| Formula | Space group | Case | Functional | Result |
|---|---|---|---|---|
| Ba6PdAg | P-31c | (0001) surface | ML-RPBE | adsorption energy of N by RPBE -0.7 eV |
| Re2W4VTi | Pm | (11-1) slab | ML-r²SCAN | adsorption energy of H2O by r2SCAN -0.9 eV |
| PdZn2GeN4 | Pmn2_1 | (010) slab | an ML model of the study of adsorption in HSE06 (starting from r2SCAN's structures) | adsorption energy of H by HSE06 -1.0 eV |
| Sc2Co3Ge12Sb6As | P21 | (001) surface | an ML model of the study of adsorption in HSE06 (starting from r2SCAN's structures) | adsorption energy of O by HSE06 0.4 eV |
| SrRuO3 | P63/mmc | (10-10) surface | ML-r²SCAN | adsorption energy of H by r2SCAN -1.0 eV |
| Co4Fe6Te3 | P6_3/mmc | (11-20) slab | ML-BEEF-vdW, on RPBE's structures | adsorption energy of O by BEEF-vdW -0.2 eV |
| full-Heusler TiMn2Si | - | (311) slab | ML-BEEF-vdW, on RPBE's structures | adsorption energy of S by BEEF-vdW -3.0 eV |
| Ba2Si3O8 (dibarium trisilicate) | P2_1 | (001) slab | ML-r²SCAN | adsorption energy of OH by r2SCAN 1.4 eV |
| TiVS3 | R-3 | (11-23) surface | ML-r²SCAN | adsorption energy of F by r2SCAN -1.1 eV |
| TiRh | Pm-3m | (110) slab | ML-RPBE | adsorption energy of H by RPBE -0.5 eV |
| Ti5CsTe8 | C2/m | (20-1) slab | ML-r²SCAN | adsorption energy of Cl by r2SCAN -1.5 eV |
| AlZn2AgS4 | I-42m | (102) slab | ML-RPBE | adsorption energy of O by RPBE 1.4 eV |
| MoNb2Ta | F-43m | (211) slab | an ML model of the study of adsorption in HSE06 (starting from r2SCAN's structures) | adsorption energy of H by HSE06 -1.0 eV |
| CaMnCuGe2 | I-4m2 | (001) surface | ML-RPBE | adsorption energy of H by RPBE 0.0 eV |
| Al2Cu3Ho | Cmmm | (100) slab | ML-BEEF-vdW, on RPBE's structures | adsorption energy of CO by BEEF-vdW -1.3 eV |
| Bi2Cu | Pa-3 | (100) slab | ML-RPBE | adsorption energy of O by RPBE 1.2 eV |
| SnPd | P6_3/mmc | (10-10) slab | an ML model of the study of adsorption in HSE06+D4 (starting from r2SCAN's structures) | adsorption energy of OH by HSE06+D4 0.0 eV |
| Nb5CuC4 | C2/m | (11-2) slab | ML-RPBE | adsorption energy of Cl by RPBE -2.2 eV |
| In6CoBa | P4/mmm | (112) slab | ML-r²SCAN | adsorption energy of S by r2SCAN -1.5 eV |
| Th9Si3Te7 | Cm | (110) slab | an ML model of the study of adsorption in HSE06 (starting from r2SCAN's structures) | adsorption energy of H by HSE06 -0.8 eV |
| AgMoHf | P4/nmm | (001) slab | ML-r²SCAN | adsorption energy of H by r2SCAN 0.0 eV |
| NiScB3 | P3m1 | (11-20) slab | ML-r²SCAN | adsorption energy of H by r2SCAN -0.9 eV |
| Fe2Nb2Sc3Ge3C4 | C2/m | (001) slab | ML-r²SCAN | adsorption energy of H by r2SCAN -0.4 eV |
| ordered BeGeAs0.5P1.5 | C2 | (30-1) slab | ML-RPBE | adsorption energy of H by RPBE -0.4 eV |